Surrogate-model predictions.

Mo on ZnO(10-10) by ML-r²SCAN with HSE06 band edges (remark: this method failed a lab check) => n-type Schottky barrier height 0.0 eV
Bi2O3(010) (P2_1/c) on top of ScPO4(110) (I4_1/amd) by ML-r²SCAN+rVV10 with HSE06 band edges => VBM of Bi2O3 relative to ScPO4 2.0 eV
amorphous Si74Ti15C11 at 2.551 g/cm³ by ML-r²SCAN+rVV10 (remark: a learned potential made the glass) => ΔEf 0.1 eV atom⁻¹
AgCoTaO4 in P21/c by ML-r²SCAN+U => predicted band gap Eg 2.2 eV
Ca2In3Ga in No. 156 by ML-r2SCAN meta-GGA => shear modulus 33 GPa
In0.5Al0.1875Ga0.3125As/ZnTe0.375S0.625 heterostructure on a (110) In0.1875Al0.1875Ga0.625As substrate by ML-HSE06 with spin–orbit coupling (remark: this method failed a lab check) => VBM of In0.5Al0.1875Ga0.3125As relative to ZnS0.625Te0.375 0.5 eV
Sn2Pt3S8 in No. 21, Sn_{i}, at the chemical potential limit most favorable to the defect by ML-r²SCAN with HSE06 band edges (remark: further charges may be stable) => defect formation energy at mid-gap 1.5 eV
P-4m2 Ga2AsP(100) [zincblende (110)] on I4/mmm PbF4(001) by ML-r²SCAN+rVV10 (remark: this method failed a lab check) => W_sep 1.9 J/m²
Au(111) coating on δ-MoN-structured MoN(0001) by ML-r²SCAN+rVV10 (remark: this method failed a lab check) => W_sep 1.8 J/m²
Cs5Rb10H3I8Cl4 in No. 33 by ML-r²SCAN+rVV10 => average electron effective mass 0.7 m_e
a-SiO2 covered by Zn3Nb by ML-r2SCAN meta-GGA (remark: a learned potential made the glass) => work per unit area to separate the interface without relaxation 0.3 J/m²
Ho2MnAl in I4/mmm by ML-r2SCAN meta-GGA => plasma frequency ωp 2.8 eV